Machine-learning estimates, not calculations

Q: What does estimated HSE06 give for a Te-on-F substitution next to a Ti-on-Ca substitution (Te_F–Ti_Ca) in fluorite CaF2 (remark: shallow levels aren't counted)?
A: The transition level above valence band (+1/0) is 5.17 eV.

Q: What does ML-estimated HSE06 give for an As-on-P substitution next to a Cd-on-Ga substitution (As_P–Cd_Ga) in zincblende GaP (F-43m, no. 216)?
A: The binding energy (positive if they attract) (Fermi level at the conduction band's bottom) is -0.03 eV.

Task: estimate the ML-HSE06 result for Br on As's site next to Re on Ga's site in zinc-blende GaAs (F-43m) (remark: shallow levels aren't counted).
Answer: transition level above valence band (0/-1) 1.32 eV

Q: What does estimated HSE06 give for Hf on Ga's site next to Mo on Ga's site in β-Ga2O3 (C2/m)?
A: The binding energy (positive if they attract) (between neutral defects) is 0.07 eV.

Q: What does ML-HSE06 give for a Cl substitutional next to a Ti substitutional (Cl_C–Ti_C) in cubic diamond (C) (remark: shallow levels aren't counted)?
A: The transition level above valence band (0/-1) is 4.04 eV.

Task: estimate the ML-predicted HSE06 result for an Al-on-Sn substitution next to an Y-on-Sn substitution (Al_Sn–Y_Sn) in tetragonal SnO.
Answer: binding energy (positive if they attract) (Al_Sn(0) + Y_Sn(+1) → Al_Sn–Y_Sn(+1)) 0.1 eV

Task: estimate the estimated r2SCAN result for interstitial P diffusion in hexagonal La2O3 (+3 charge state).
Answer: migration barrier 1.88 eV

Task: estimate the estimated HSE06 result for a Be substitutional next to a Sb substitutional (Be_Ge–Sb_Ge) in α-Ge.
Answer: binding energy (positive if they attract) (Fermi level at the conduction band's bottom) 0.76 eV

Task: estimate the ML-predicted HSE06 result for a Zn-on-Sc substitution next to a Zr-on-Sc substitution (Zn_Sc–Zr_Sc) in cubic Sc2O3 (Ia-3, no. 206).
Answer: binding energy (positive if they attract) (between neutral defects) 4.63 eV

Task: estimate the surrogate HSE06 result for a Mn-on-Ga substitution next to the O interstitial (Mn_Ga–O_i) in wurtzite GaN (P63mc, no. 186) (remark: shallow levels aren't counted).
Answer: transition level above valence band (+2/+1) 0.24 eV

Task: estimate the surrogate HSE06 result for a C-on-N substitution next to the Mn interstitial (C_N–Mn_i) in β-Si3N4 (P63/m, no. 176) (remark: shallow levels aren't counted).
Answer: transition level below conduction band (0/-1) 1.52 eV

Q: What does ML-estimated HSE06 give for a Br-on-O substitution next to a Ga-on-Si substitution (Br_O–Ga_Si) in low quartz (SiO2)?
A: The binding energy (positive if they attract) (Br_O(-1) + Ga_Si(-1) → Br_O–Ga_Si(-2)) is -0.16 eV.

Task: estimate the surrogate r2SCAN result for interstitial I diffusion in tetragonal ZrO2 (+3 charge state).
Answer: migration barrier 1.74 eV

Q: What does surrogate HSE06 give for the O interstitial next to the O interstitial (O_i–O_i) in zincblende ZnS (F-43m, no. 216)?
A: The binding energy (positive if they attract) (O_i(-2) + O_i(0) → O_i–O_i(-2)) is 0.66 eV.

Task: estimate the ML-HSE06 result for Be on Ce's site next to Si on Ce's site in ceria (CeO2) (Fm-3m) (remark: shallow levels aren't counted).
Answer: transition level below conduction band (+1/0) 2.59 eV

Task: estimate the ML-HSE06 result for a W-on-Hf substitution next to the Fe interstitial (W_Hf–Fe_i) in m-HfO2.
Answer: binding energy (positive if they attract) (between neutral defects) 0.42 eV

Task: estimate the surrogate HSE06 result for a Li-on-Al substitution next to a vacancy on the Al sublattice (Li_Al–V_Al) in wurtzite AlN (P63mc, no. 186).
Answer: binding energy (positive if they attract) (Li_Al(-2) + v_Al(-2) → Li_Al–v_Al(-4)) -1.43 eV

Task: estimate the ML-estimated HSE06 result for a Ti-on-Zn substitution next to a W-on-Zn substitution (Ti_Zn–W_Zn) in sphalerite ZnSe (remark: shallow levels aren't counted).
Answer: transition level above valence band (+1/0) 1.63 eV

Q: What does surrogate r2SCAN give for vacancy-mediated Zr diffusion on the Si sublattice in 4H-SiC (-1 charge state)?
A: The migration barrier is 3.92 eV.

Task: estimate the ML-predicted HSE06 result for Zr on Zn's site next to interstitial Fe in InGaZnO4 (P2/m) (an ordered alloy).
Answer: binding energy (positive if they attract) (between neutral defects) 0.17 eV

Task: estimate the ML-estimated HSE06 result for a Mg-on-B substitution next to the K interstitial (Mg_B–K_i) in hexagonal BN.
Answer: binding energy (positive if they attract) (Mg_B(+1) + K_i(+1) → Mg_B–K_i(+2)) 0.5 eV

Q: What does ML-r2SCAN give for O migration by the vacancy mechanism in Au (Fm-3m) (fcc, on Au's site, paired with a vacancy of Au)?
A: The migration barrier is 0.3 eV.

Task: estimate the ML-HSE06 result for interstitial Co diffusion in θ-Al2O3 (+1 charge state).
Answer: migration barrier 0.3 eV

Task: estimate the ML-estimated r2SCAN result for vacancy-mediated Ga diffusion on the Si sublattice in fluorite-type CoSi2.
Answer: migration barrier 1.95 eV